Estimates for ideal, clean interfaces

Calculations on Cu(111)/anti-anatase-type Mo2N(101) with estimated r2SCAN+rVV10 (remark: this method has passed no lab check, and failed one on pairs that react) yield an ideal work of separation of 2.8 J m⁻².

Calculations on GdGaO3(100) [Pnma] covered by Ir2Si(001) [Pnma] with estimated r2SCAN+rVV10 (remark: this method failed a lab check: work of separation) yield an ideal work of separation of 2.4 J m⁻².